Estimates, from a fitted model

ML-estimated lattice constant a [Å]:
P6$_3$/mcm Zr$_{2.12}$Ru$_{2.88}$Ge$_3$: 7.41
R-3m Al0.08Cr0.92CuO2: 3.020
R-3 K3AlH6: 8.74
P4/mmm ErY$_2$ClSe$_4$: 6.80
P6/mmm CeCd$_2$: 5.458
Pm-3m NdAsV$_3$: 4.301
R-3c Ca$_3$KTaO$_6$: 8.12
P63/m Rb5Mo21S23: 9.51
P63/mmc TiGeAs: 3.646
I4/mmm GdCu5.5Ga6.5: 8.76
I4/mmm Bi$_3$S$_3$Cl$_2$: 4.548
P4/nmm CsZnAs: 4.327
P42/mnm InRe2O6: 4.871
I4/mmm DyCo2B2C: 3.596
I41/acd NdFe4B4: 7.78
F-43m Sm4PdMg: 14.08
Fm-3m Pb$_{0.98}$Mn$_{0.02}$Se: 6.306
Fd-3m CdSc$_2$Te$_4$: 11.87
I2$_1$3 Lu$_4$P$_6$H$_3$C$_3$O$_{18}$: 10.89
R32 DyFe3(InO3)4: 7.68
P4$_2$/mnm Fe$_{0.92}$Co$_{0.08}$F$_2$: 4.964
Fd-3m BaAl$_2$S$_4$: 8.47
Im-3m Fe$_{0.94}$Ni$_{0.06}$: 5.069
P2$_1$3 BVH$_4$NO$_4$F: 7.59